Estimates for ideal, clean interfaces

compound; functional; remark; result
D0a Cu₃Al(021) deposited on cubic Ge(111); ML-estimated r2SCAN+rVV10; this method failed a lab check: work of separation; work of separation (WoS) 2.1 J/m²
Fm-3m NbN(100) on P-4m2 CdZnTe2(112) [zincblende (110)]; ML-estimated r2SCAN+rVV10; this method failed a lab check: work of separation; work of separation (WoS) 0.8 J/m²
CeO₂(111)–Hf(0001) interface; ML-estimated r2SCAN+rVV10; this method failed a lab check: a work of adhesion's change between two substrates; interfacial cleavage energy 3.4 J/m²
orthorhombic Fe₃Al₂Si₄(001) deposited on trigonal Se(101̄0); ML-estimated r2SCAN+rVV10; this method failed a lab check: work of separation; work of separation (WoS) 2.7 J/m²